# ML estimates (not first-principles results)

Y4Ni2ZrZn (R-3m) / ML-r2SCAN meta-GGA / 650 nm reflectance: 49 %